BaGe2B2 (I4/mmm) was studied in ML-r²SCAN, where its direction-averaged coefficient of linear thermal expansion (CLTE) at 300 K equals 11.6 10⁻⁶/K.

Within ML-r2SCAN, quasi-harmonic to first order, orthorhombic Zr<sub>9</sub>Ta<sub>3</sub>C<sub>2</sub>N<sub>8</sub> (Ama2) is found to have an α<sub>V</sub>/3 at 300 K (r2SCAN) of 5.8 10⁻⁶/K.

orthorhombic Rb<sub>2</sub>ClF·2H<sub>2</sub>O (Pmm2) was studied in ML-r2SCAN, quasi-harmonic to first order, where its α<sub>V</sub>/3 at 300 K (r2SCAN) equals 30.0 10⁻⁶/K.

Within ML-r²SCAN, Ba6YbIn3Rh6 (I4/mmm) is found to have a direction-averaged coefficient of linear thermal expansion (CLTE) at 300 K of 14.1 10⁻⁶/K.

Within ML-r²SCAN, orthorhombic magnesium cadmium oxide Mg<sub>3</sub>CdO<sub>4</sub> (Pmn2<sub>1</sub>) is found to have a direction-averaged coefficient of linear thermal expansion (CLTE) at 300 K of 4.8 10⁻⁶/K.

Within ML-r2SCAN, quasi-harmonic to first order, orthorhombic NiCu<sub>3</sub>Au<sub>4</sub> intermetallic (Pmmm) is found to have an α<sub>V</sub>/3 at 300 K (r2SCAN) of 15.8 10⁻⁶/K.

Within ML-r2SCAN+rVV10, CdI2-type iridium ditelluride is found to have a direction-averaged coefficient of linear thermal expansion (CLTE) at 300 K of 11.1 10⁻⁶/K.

Sr19Ni9IrO33 (Pmmm) was studied in ML-r2SCAN, quasi-harmonic to first order, where its α<sub>V</sub>/3 at 300 K (r2SCAN) equals 11.9 10⁻⁶/K.